ZnSe0.3125Te0.6875/Zn0.5625Cd0.4375Se on GaAs0.5625Sb0.4375(001) by ML-HSE06+SOC (remark: this method failed a lab check) => VBO (first layer − the second layer) 0.8 eV